Within ML-r²SCAN+rVV10, amorphous tantalum magnesium hafnium zirconium oxide (Ta0.52Mg0.26Hf0.14Zr0.08O2) (remark: a learned potential made the glass) is found to have a formation energy of -3.19 eV/atom.